Machine-learning estimates, not calculations

estimated r²SCAN+rVV10 run on Pnma SnSe(100) on P21/c As2S3(010) finished: work per unit area to separate the interface into two free surfaces = 0.29 J m-2
estimated r²SCAN+rVV10 run on Fm-3m TiC(100) on P63/mmc MgMoN2(0001) (remark: this method failed a lab check: work of separation) finished: work per unit area to separate the interface into two free surfaces = 1.87 J m-2